Predictions of a model fitted to DFT for real and hypothetical materials.

Task: estimate the ML-r²SCAN result for hexagonal Y3Pt2Zn3 intermetallic (P-62m).
Answer: estimated band gap 0.00 eV

Task: estimate the ML-r²SCAN result for Co5ZnAl2B2 (P4/mbm).
Answer: estimated band gap 0.00 eV